Estimated by a model fitted to DFT

- I4₁md niobium phosphide (101)/Fm3̄m tantalum carbide (100) stack: ML-estimated r2SCAN+rVV10 work of separation 2.15 J/m²
- P4mm BaTiO3(100) on P63mc KSnAs(10-10): ML-estimated r2SCAN+rVV10 work of separation 1 J/m²
- Pm3̄m YPd₃ (111)/Fm3̄m strontium chloride (111) stack: ML-estimated r2SCAN+rVV10 (remark: this method failed a lab check: work of separation) work of separation 0.6 J/m²
- P2₁/m molybdenum ditelluride (001)/R3m potassium bromate (112̄0) stack: ML-estimated r2SCAN+rVV10 (remark: this method failed a lab check: work of separation) work of separation 0.24 J/m²
- Pm3̄m NdCd (110)/P4₂/mnm titanium dioxide (101) stack: ML-estimated r2SCAN+rVV10 (remark: this method failed a lab check: work of separation) work of separation 1.84 J/m²
- P2₁/c Pd₇Se₂ (001)/Cmcm tantalum(V) nitride (001) stack: ML-estimated r2SCAN+rVV10 (remark: this method failed a lab check: work of separation) work of separation 1.95 J/m²
- P6₃/mmc Mo₂GaC (0001)/Pa3̄ palladium diantimonide (111) stack: ML-estimated r2SCAN+rVV10 work of separation 3.24 J/m²
- P4̄m2 InGaAs₂ (100) [zincblende (110)]/P6₃/mmc InGaO₃ (112̄0) stack: ML-estimated r2SCAN+rVV10 work of separation 1.03 J/m²
- Pm3̄m PrHg (110)/Im3̄m tungsten (111) stack: ML-estimated r2SCAN+rVV10 work of separation 3.03 J/m²
- Pm3̄m Cu₃Au (100)/P4/mmm MnPd (001) stack: ML-estimated r2SCAN+rVV10 work of separation 3.16 J/m²
- Pm3̄m YbIn (111)/Pm3̄m LaPd₃ (111) stack: ML-estimated r2SCAN+rVV10 work of separation 2.42 J/m²
- Pm-3m LaPd3(111) on P42/ncm AuI(001): ML-estimated r2SCAN+rVV10 (remark: this method failed a lab check: work of separation) work of separation 0.86 J/m²
- P6̄m2 tungsten mononitride (0001)/I4̄2d copper indium telluride (110) stack: ML-estimated r2SCAN+rVV10 (remark: this method failed a lab check: work of separation) work of separation 2.26 J/m²
- P3̄1m ditantalum nitride (112̄1̄)/I4/mmm protactinium (110) stack: ML-estimated r2SCAN+rVV10 work of separation 4.23 J/m²
- dititanium nitride (110)/gold (111) interface: ML-estimated r2SCAN+rVV10 (remark: this method has passed no lab check, and failed one on pairs that react) work of separation 3.34 J/m²
- P6₃/m Nb₃S₄ (101̄0)/R3̄m yttrium oxyfluoride (0001) stack: ML-estimated r2SCAN+rVV10 (remark: this method failed a lab check: work of separation) work of separation 0.83 J/m²
- R3̄m KSmS₂ (101̄4)/I4̄2m Cu₂CdGeTe₄ (110) stack: ML-estimated r2SCAN+rVV10 work of separation 0.49 J/m²
- Immm Na₂PtO₂ (010)/P3̄m1 zirconium disulfide (0001) stack: ML-estimated r2SCAN+rVV10 work of separation 0.7 J/m²
- Fm3̄m lead (111)/F4̄3m indium phosphide (110) stack: ML-estimated r2SCAN+rVV10 (remark: this method failed a lab check: work of separation) work of separation 0.73 J/m²
- V-terminated trivanadium silicide (111)/hafnium (0001) interface: ML-estimated r2SCAN+rVV10 (remark: this method has passed no lab check, and failed one on pairs that react) work of separation 4.14 J/m²
- SrVO₃ (110)/vanadium (110) interface: ML-estimated r2SCAN+rVV10 (remark: this method has passed no lab check, and failed one on pairs that react) work of separation 3.08 J/m²
- P4/mbm V₃B₂ (201)/P6̄m2 tungsten carbide (101̄0) stack: ML-estimated r2SCAN+rVV10 work of separation 5.58 J/m²
- Pnnm In4Se3(010) on Pm-3m CsBr(110): ML-estimated r2SCAN+rVV10 work of separation 0.2 J/m²
- P6₃/mmc beryllium (0001)/R3̄m cuprous chromite (112̄0) stack: ML-estimated r2SCAN+rVV10 (remark: this method failed a lab check: work of separation) work of separation 1.76 J/m²
- Pm3̄m TiRu (110)/Pnnm iron diselenide (001) stack: ML-estimated r2SCAN+rVV10 (remark: this method failed a lab check: work of separation) work of separation 3.2 J/m²
- Pm3̄m strontium titanate (100)/Amm2 potassium niobate (100) stack: ML-estimated r2SCAN+rVV10 work of separation 1.08 J/m²
- Pm3̄m iron rhodium (110)/I4₁md niobium phosphide (101) stack: ML-estimated r2SCAN+rVV10 work of separation 3.57 J/m²
- P3̄1m ditantalum nitride (101̄0)/Fd3̄m LaPt₂ (111) stack: ML-estimated r2SCAN+rVV10 work of separation 3.54 J/m²
- Fm-3m Ac(100) on P4/mmm FeNi(001): ML-estimated r2SCAN+rVV10 work of separation 2.38 J/m²
- Pm3̄m ScRh₃ (110)/P2₁/c molybdenum dioxide (101̄) stack: ML-estimated r2SCAN+rVV10 work of separation 2.36 J/m²
- Imm2 copper germanium telluride (010)/Pm3̄n tungsten (110) stack: ML-estimated r2SCAN+rVV10 work of separation 2.82 J/m²
- Fm3̄m sodium chloride (100)/Pnma strontium hafnate (101) stack: ML-estimated r2SCAN+rVV10 work of separation 1.12 J/m²